These calculated values have been blurred a little, so none is exact.

The approximate HSE06+SOC functional places the hole barrier from the first layer into the second for AlP0.125Sb0.875/In0.875Al0.125As0.9375P0.0625 on InAs(001) at about 0.40 eV.
The approximate HSE06+SOC number for the hole barrier from the first layer into the second of a Ga0.3125Al0.6875As/In0.4375Ga0.5625As0.4375P0.5625 heterostructure on GaAs(110) is -0.18 eV.
Next is a Ga0.75In0.25N/Ga0.3125Al0.6875N heterostructure on GaN(0001) (remark: this method failed a lab check: barrier for holes), where approximate HSE06+SOC puts the hole barrier from the first layer into the second at about 0.79 eV.
Q: What is the approximate HSE06+SOC hole barrier from the first layer into the second for a Ga0.1875In0.8125As/InP0.9375As0.0625 heterostructure on In0.6875Al0.3125As(001)? A: about 0.23 eV.
In the approximate HSE06+SOC description of an In0.1875Al0.8125As0.9375P0.0625/AlAs heterostructure on GaAs(001), the hole barrier from the first layer into the second is about -0.04 eV.
The hole barrier from the first layer into the second for β-Al0.75In0.5Ga0.75O3/β-Al0.25Ga1.75O3 on β-Ga2O3(−201) (remark: this method failed a lab check: barrier for holes), according to approximate dielectric-dependent hybrid+SOC, is 0.28 eV.
What does approximate HSE06+SOC give for the hole barrier from the first layer into the second of a Ga0.9375Al0.0625N/Ga0.8125In0.1875N heterostructure on GaN(0001) (remark: this method failed a lab check: barrier for holes)? about -0.51 eV.
Turning to a LaScO3/BaTiO3 heterostructure on LaScO3(001), the approximate dielectric-dependent hybrid+SOC hole barrier from the first layer into the second amounts to about -0.2 eV.
Approximate dielectric-dependent hybrid+SOC predicts the hole barrier from the first layer into the second for a PbTiO3/LaLu0.5Al0.5O3 heterostructure on SrTiO3(001) to be about 1.0 eV.
The approximate HSE06+SOC prediction for the hole barrier from the first layer into the second of a GaAs/In0.0625Al0.9375As0.9375P0.0625 heterostructure on GaAs(001) is about 0.19 eV.
System: a Ga0.6875In0.3125P/Ge heterostructure on GaAs(110); functional: approximate HSE06+SOC; hole barrier from the first layer into the second: -1.07 eV.
The approximate HSE06+SOC hole barrier from the first layer into the second for In0.625Ga0.375As0.3125Sb0.6875/In0.125Al0.875As0.125Sb0.875 on InAs(001) is 0.49 eV.
The approximate HSE06+SOC prediction for the hole barrier from the first layer into the second of an InP/InP0.75As0.25 heterostructure on InP(110) is -0.36 eV.
